ML-hybrid DFT (HSE06) gives cubic K<sub>2</sub>OF<sub>2</sub> (Im-3m) a predicted lowest direct bandgap of 4.02 eV.
ML-hybrid DFT (HSE06) gives tetragonal yttrium molybdenum oxide Y<sub>2</sub>Mo<sub>2</sub>O<sub>7</sub> (I4<sub>1</sub>/a) a predicted lowest direct bandgap of 1.42 eV.
ML-DFT (r2SCAN) gives KYBe₂F₈ (No. 12) a predicted lowest direct bandgap of 7.98 eV.
ML-hybrid DFT (HSE06) predicts that hexagonal magnesium cobalt oxide Mg<sub>2</sub>Co<sub>3</sub>O<sub>8</sub> (P6<sub>3</sub>mc) has a predicted lowest direct bandgap of 2.37 eV.
ML-hybrid DFT (HSE06) gives galenobismutite (Bi<sub>2</sub>PbS<sub>4</sub>) a predicted lowest direct bandgap of 1.73 eV.
ML-DFT (r2SCAN) gives orthorhombic strontium scandium copper oxide Sr<sub>2</sub>Sc<sub>2</sub>Cu<sub>2</sub>O<sub>7</sub> (Ima2) a predicted lowest direct bandgap of 1.17 eV.
ML-hybrid DFT (HSE06) gives Sr3Sb4 (I-43d) a predicted lowest direct bandgap of 0.94 eV.
ML-hybrid DFT (HSE06) predicts that monoclinic Fr<sub>8</sub>Na<sub>3</sub>AgBi<sub>4</sub>Cl<sub>24</sub> (P2<sub>1</sub>/m) has a predicted lowest direct bandgap of 3.97 eV.
ML-hybrid DFT (HSE06) gives P2H21C6NF3 (P-1) a predicted lowest direct bandgap of 7.57 eV.
ML-DFT (r2SCAN) predicts that Cs3V3PO4F21 (P-1) has a predicted lowest direct bandgap of 2.52 eV.
ML-r2SCAN+rVV10 predicts that cubic sodium barium mercury antimonide NaBaHgSb (F-43m) has a predicted lowest direct bandgap of 1.09 eV.
ML-hybrid DFT (HSE06) predicts that monoclinic iron tin iodide FeSnI<sub>4</sub> (P2/c) has a predicted lowest direct bandgap of 2.57 eV.
ML-DFT (r2SCAN) predicts that orthorhombic Ca<sub>5</sub>Mg<sub>2</sub>Ge<sub>5</sub>B<sub>12</sub>O<sub>35</sub> (Ama2) has a predicted lowest direct bandgap of 5.16 eV.
ML-r2SCAN+U gives monoclinic manganese neodymium oxide Mn<sub>2</sub>Nd<sub>2</sub>O<sub>5</sub> (C2/m) (remark: 4f levels left out) a predicted lowest direct bandgap of 2.29 eV.
ML-DFT (r2SCAN) predicts that half-Heusler HoNiBi (remark: 4f levels left out) has a predicted lowest direct bandgap of 0.92 eV.
ML-r2SCAN+rVV10 predicts that monoclinic FrRbY<sub>2</sub>ZrSe<sub>6</sub> (Pc) has a predicted lowest direct bandgap of 1.74 eV.
ML-r2SCAN+rVV10 predicts that tetragonal bismuth magnesium telluride Bi<sub>2</sub>Mg<sub>9</sub>Te<sub>6</sub> (P-4m2) has a predicted lowest direct bandgap of 1.58 eV.
ML-DFT (r2SCAN) gives LaBi2SbO6 (R3m) a predicted lowest direct bandgap of 2.62 eV.
ML-DFT (r2SCAN) predicts that tetragonal francium magnesium fluoride Fr<sub>2</sub>MgF<sub>4</sub> (I4/mmm) has a predicted lowest direct bandgap of 6.59 eV.
ML-GW (G0W0@r2SCAN) predicts that cubic zinc scandium oxide ZnSc<sub>2</sub>O<sub>4</sub> (Fd-3m) has a predicted lowest direct bandgap of 5.50 eV.
ML-hybrid DFT (HSE06) predicts that rhombohedral rubidium gallium cadmium arsenide RbGaCdAs<sub>2</sub> (R3m) has a predicted lowest direct bandgap of 0.37 eV.
ML-DFT (r2SCAN) gives tetragonal OsRuN<sub>2</sub>ClF (P4bm) a predicted lowest direct bandgap of 0.60 eV.
ML-r2SCAN+rVV10 gives LiAgSn2Cl6 (R3) a predicted lowest direct bandgap of 3.71 eV.
ML-DFT (r2SCAN) gives NaSm(SbO3)(SbO4) (P21/c) (remark: 4f levels left out) a predicted lowest direct bandgap of 2.98 eV.